These calculated values have been blurred a little, so none is exact

zinc-blende ZnTe, interstitial boron diffusion, singly positive
functional: approximate r²SCAN
3D migration barrier: 0.41 eV

polar orthorhombic HfO2, interstitial zirconium diffusion, doubly positive, unpaired electrons: 2
functional: approximate r²SCAN
remark: The search reached its limit of time before it had tried every likely hop, so a lower path is likelier than usual; r2SCAN's barrier changed by +0.51 eV from the smaller supercell to the larger, so it may not be converged in the cell's size; If the spin changes on the way, to 0 unpaired electrons, the barrier in r2SCAN could be as low as 2.00 eV; If the spin changes on the way, to 0 unpaired electrons, the barrier in HSE06 could be as low as 2.05 eV
migration barrier in the (0 1 0) plane: 2.9 eV

bixbyite In2O3, interstitial chlorine diffusion, singly negative
functional: approximate r²SCAN
3D migration barrier: 1.69 eV

BN in P63/mmc, Li migration by the interstitial mechanism, hexagonal, charge +1
functional: approximate r²SCAN
migration barrier in the (0 0 1) plane: 0.36 eV

α-quartz SiO2, oxygen-vacancy-assisted migration of oxygen-site carbon, doubly negative
functional: approximate r²SCAN
remark: The r2SCAN search in the smaller supercell gave a path whose top lies 0.4 eV above this path's highest saddle in that same cell; In r2SCAN a form with the empty site further from the guest, or the host further rearranged, lies up to 0.8 eV below the lowest compact form; The r2SCAN search in 72 sites also met a path whose top is at only about 4.2 eV; The lowest form's or the saddle's largest moves, in the smaller cell and then in HSE06, add up to over 0.8 Å, so HSE06's value is less sure
migration barrier height along [0 0 1]: 4.29 eV

zinc-blende AlAs, arsenic-vacancy-assisted migration of arsenic-site nitrogen, singly negative
functional: approximate r²SCAN
3D migration barrier: 2.23 eV

3C-SiC, silicon-vacancy-assisted migration of silicon-site tellurium, net charge 0
functional: approximate r²SCAN
remark: r2SCAN's barrier changed by +0.47 eV from the smaller supercell to the larger, so it may not be converged in the cell's size; The program warned of excitonic_instability at the lowest form or on the highest hop, so an electronic state may not be the lowest; At the highest saddle the closed shell isn't the lowest electronic state
3D migration barrier: 5.64 eV

BAs in F-43m, Pd migration by the interstitial mechanism, zinc-blende, charge 0
functional: approximate r²SCAN
3D migration barrier: 0.94 eV

fluorite-type CaF2, interstitial silicon diffusion, net charge +4
functional: approximate r²SCAN
remark: 8 of the search's elastic bands or relaxations gave no result, which could hide a lower path; r2SCAN's barrier changed by -0.53 eV from the smaller supercell to the larger, so it may not be converged in the cell's size; Not every hop of the path was converged in the final supercell; The lowest form's or the saddle's largest moves, in the smaller cell and then in HSE06, add up to over 0.8 Å, so HSE06's value is less sure
3D migration barrier: 1.94 eV

monoclinic ZrO2, zirconium-vacancy-assisted migration of zirconium-site tantalum, triply negative
functional: approximate r²SCAN
migration barrier height along [0 0 1]: 3.48 eV

bcc W, interstitial nitrogen diffusion
functional: approximate r²SCAN
3D migration barrier: 1.31 eV

β-Si3N4, nitrogen-vacancy-assisted migration of nitrogen-site sulfur, doubly positive
functional: approximate r²SCAN
3D migration barrier: 4.91 eV

rutile TiO2, interstitial indium diffusion, triply positive
functional: approximate r²SCAN
remark: In r2SCAN a form with the displaced host atom further from the guest, or the host further rearranged, lies up to 0.5 eV below the lowest compact form
3D migration barrier: 0.88 eV

rutile SnO2, oxygen-vacancy-assisted migration of oxygen-site fluorine, singly positive
functional: approximate r²SCAN
remark: The lowest form has the vacancy as far from the guest as the definition allows, so they may repel, and be kept together only by the definition; In r2SCAN, at the highest saddle, a mostly filled level lies 0.13 eV above the host's conduction edge, so with that method's gap the defect may not hold this charge there
3D migration barrier: 2.55 eV

ordered crystalline InGaZnO4, interstitial arsenic diffusion, triply positive
functional: approximate r²SCAN
migration barrier height along [0 1 0]: 1.46 eV

corundum Al2O3, interstitial vanadium diffusion, doubly positive, unpaired electrons: 3
functional: approximate r²SCAN
migration barrier height along [0 0 1]: 3.36 eV

rutile GeO2, germanium-vacancy-assisted migration of germanium-site gallium, net charge -5
functional: approximate r²SCAN
remark: The guest and the vacancy have formal charges of one sign, so they may repel, and be kept together only by the definition
migration barrier height along [1 -1 0]: 2.45 eV

zinc-blende ZnS, interstitial molybdenum diffusion, triply positive, unpaired electrons: 3
functional: approximate r²SCAN
3D migration barrier: 1.13 eV

SnO in P4/nmm, Cr migration by the interstitial mechanism, tetragonal, charge 0, unpaired electrons: 2
functional: approximate r²SCAN
remark: At the lowest form or the saddle a carrier is only weakly bound, and spreads over much of the supercell; If the spin changes on the way, to 4 unpaired electrons, the barrier in r2SCAN in the smaller cell could be as low as 1.52 eV
migration barrier in the (0 0 1) plane: 2.16 eV

rhombohedral LiTaO3, interstitial gold diffusion, triply positive
functional: approximate r²SCAN
3D migration barrier: 2.24 eV

BeO in P63mc, Pt migration by the interstitial mechanism, wurtzite, charge 0
functional: approximate r²SCAN
migration barrier in the (0 0 1) plane: 1.46 eV